a-Te60Ge24Si16 by ML-r2SCAN+D3 (remark: a learned potential made the glass) → predicted energy gap excluding band tails 1.07 eV
monoclinic TlGdSiSe4 in No. 4 by ML-r²SCAN → high-frequency dielectric constant ε∞ 6.51
monoclinic Sb2SeS2 (110) surface in No. 14, from the bulk band edges by ML-r2SCAN+rVV10 → ionization potential 5.42 eV
Sr3VN3 in Cmcm, (061) surface by ML-r2SCAN+rVV10 → ionization potential 2.25 eV
largely disordered Tl3Mg on amorphous Al2O3 with 4.5 O/nm² between them by ML-r²SCAN (remark: a learned potential made the glass) → unrelaxed work of separation 2.57 J/m²
orthorhombic TiNb2Fe6Ga3 in No. 31 by ML-r²SCAN → bulk elastic modulus 146 GPa
monoclinic C15H11I2MoN3 in No. 15 by ML-HSE06 → predicted E_gap 1.89 eV
SiO2/HfO2 (amorphous, oxide dipole layer with Lu/Ag = 75/25) by ML-r²SCAN (remark: a learned potential made the glass; this method failed a lab check; the HfO2 is largely crystalline) → gate threshold voltage shift -0.592 V
h-BN monolayer supported on Cd (10-10) by ML-r2SCAN+rVV10 with HSE06 band edges (remark: this method failed a lab check) → n-type Schottky barrier height 2.71 eV
tetragonal Ba3TeO6 (barium orthotellurate) in No. 88 by ML-r2SCAN+rVV10 → modulus of rigidity (G) 35.4 GPa
monoclinic TmInGe2C in No. 4 by ML-r²SCAN → electron-phonon resistivity at 300 K 33.4 μΩ·cm
Th3Cu2Ge4 in C2/m by ML-r²SCAN → Drude plasma frequency 2.34 eV
RuSb2 (010) (Pnnm) on top of BaGeO3 (001) (P212121) by ML-r2SCAN+rVV10 (remark: this method failed a lab check) → ideal work of separation 0.41 J/m²
MoSi2N4 monolayer supported on WSi2 (110) by ML-r2SCAN+rVV10 with HSE06 band edges (remark: this method failed a lab check) → n-type Schottky barrier height 0.38 eV
monoclinic Li3AsO4 (lithium arsenate) in No. 15, point defect V_Li, defect formation energy minimized over growth conditions by ML-r2SCAN with HSE06 band edges (remark: further charges may be stable) → defect formation energy E^f for a mid-gap Fermi level 0.80 eV
monoclinic Cs3PbF6 in No. 14 by ML-r²SCAN → predicted E_gap 0.69 eV
triclinic Cs2AuBTe5 in No. 2 by ML-r2SCAN+rVV10 → modulus of rigidity (G) 6.5 GPa
amorphous Ag31Sb5S64 by ML-r2SCAN+rVV10 (remark: a learned potential made the glass) → per-atom formation energy 0.02 eV atom⁻¹
cubic CoIn2O4 (cobalt indate) in No. 227, (100) surface by ML-r²SCAN → ionization potential 5.10 eV
monoclinic BaCaAu (010) surface in No. 14 by ML-r²SCAN → E_surf 0.45 J/m²
tetragonal BaPd2Bi2 (100) surface in No. 139 by ML-r²SCAN → E_vac − EF 3.71 eV
La3Al2RhO9 in P-3m1, neutral O vacancy, O-rich by ML-r²SCAN → formation enthalpy 4.43 eV
monoclinic Zr3Cu4Zn4 in No. 12 by ML-r²SCAN → predicted E_gap 0.00 eV
orthorhombic MnSN3 in No. 24 by ML-HSE06 → formation energy 0.07 eV atom⁻¹